Estimates from a network trained on simulations for real and hypothetical materials (not first-principles results).

Crystal & Space group & Functional & Result \\
\hline
cerium monocarbide & Cmcm & ML-r2SCAN meta-GGA & vibrational Helmholtz energy A$_{vib}$ at 1000 K -340 meV/atom \\
TaHf$_{15}$O$_{32}$ & P1 & ML-r2SCAN+U and HSE06 & largest thickness-shear coupling k² 0.7 % \\
V$_2$Ti & P6/mmm & ML-r2SCAN meta-GGA & min(E$_{non}$-FM) − E$_{FM}$ -24 meV per magnetic atom \\
NiRuTi$_2$Sb$_2$ & I$\bar{4}$2d & ML-r2SCAN meta-GGA & electronic polarizability 22.6 Å³ per formula unit \\
Hf$_4$Ta$_5$Ti & P4/mmm & ML-r2SCAN meta-GGA & average imaginary part of the interband relative permittivity (800–2500 nm) 39.1 \\
Y3Zn2 & P42/mnm & ML-r2SCAN meta-GGA & vibrational Helmholtz energy A$_{vib}$ at 600 K -209 meV/atom \\
CaAu$_2$P$_4$O$_{14}$ (112) surface & P$\bar{1}$ & ML-r2SCAN+U & position of filled surface states above the valence band edge 0.450 eV \\
Ti6Al4Ag7I & C2 & ML-r2SCAN meta-GGA & electronic DOS at the Fermi energy 0.411 per eV per atom \\
Sc$_4$CaSrO$_8$ & R3m & ML-r2SCAN meta-GGA & pressure derivative of the band gap 10 meV/GPa \\
Au4Sn2InTb4La8 & #25 & ML-r2SCAN meta-GGA & C44 22.4 GPa \\
In$_{0.1875}$Ga$_{0.8125}$As–Si$_{0.03125}$Ge$_{0.96875}$ heterointerface (substrate: AlP(110)) & - & ML-HSE06 + spin-orbit coupling & predicted E$_g$(In$_{0.1875}$Ga$_{0.8125}$As) 0.86 eV \\
W$_8$Ni & I4/mmm & ML-r2SCAN meta-GGA & interband contribution to ε$_2$ at 5 eV 20.4 \\